Estimated by a model fitted to DFT

Crystal	Symmetry	System	Method	Remark	Result
θ-alumina	-	F–Al defect pair (F_O–Alᵢ)	ML-HSE06	shallow levels aren't counted	transition level above valence band (-1/-2) 6.5 eV
boron arsenide	#216	Ta hopping between interstitial positions, zinc-blende, +1 charge state	ML-predicted HSE06	-	migration barrier 2.76 eV
sinoite (disilicon dinitride oxide)	-	O–Be defect pair (O_N–Beᵢ)	surrogate HSE06	-	binding energy (positive if they attract) (O_N(+1) + Be_i(+2) → O_N–Be_i(+3)) -2.1 eV
hafnium oxide	#29	P–Si defect pair (P_Hf–Si_Hf)	estimated HSE06	-	binding energy (positive if they attract) (Fermi level at the conduction band's bottom) 0.22 eV
tungstenite (tungsten disulfide)	#194	Ag–vacancy defect pair (Ag_W–Vac_W)	ML-predicted HSE06	shallow levels aren't counted	transition level above valence band (-1/-2) 0.86 eV
gallium oxide	#12	Si hopping between interstitial positions, β-phase, +2 charge state	ML-r2SCAN	-	migration barrier 1.01 eV
wurtzite ZnO	P63mc	N on O's site next to interstitial N	ML-predicted HSE06	-	binding energy (positive if they attract) (N_O(0) + N_i(+1) → N_O–N_i(+1)) 1.76 eV
bixbyite scandium oxide	-	vacancy–Mn defect pair (Vac_O–Mnᵢ)	ML-estimated HSE06	shallow levels aren't counted	transition level above valence band (+1/0) 4.31 eV
4H-silicon carbide	#186	defect pair of a vanadium substitutional on Si and a vanadium substitutional on Si	ML-estimated HSE06	shallow levels aren't counted	transition level above valence band (+2/+1) 0.45 eV
diamond cubic silicon	-	F–N defect pair (F_Si–N_Si)	surrogate HSE06	shallow levels aren't counted	transition level above valence band (+1/0) 0.78 eV
molybdenite (molybdenum disulfide)	#194	Re–Fe defect pair (Re_Mo–Feᵢ)	surrogate HSE06	-	binding energy (positive if they attract) (Fermi level at mid-gap) 0 eV
tungsten diselenide	#194	La hopping between interstitial positions, bulk 2H, +3 charge state	surrogate HSE06	-	migration barrier 1.65 eV
SnO	P4/nmm	vanadium migration by the interstitial mechanism, tetragonal, charge +5	ML-r2SCAN	-	migration barrier 1.24 eV
zinc telluride	#216	vanadium hopping between interstitial positions, zinc-blende, +2 charge state	estimated r2SCAN	-	migration barrier 1.23 eV
wurtzite aluminum nitride	#186	K–vacancy defect pair (K_Al–Vac_Al)	ML-estimated HSE06	-	binding energy (positive if they attract) (Fermi level at mid-gap) 0.57 eV
monoclinic zirconia	-	La–O defect pair (La_Zr–Oᵢ)	ML-predicted HSE06	-	binding energy (positive if they attract) (Fermi level at mid-gap) 0.24 eV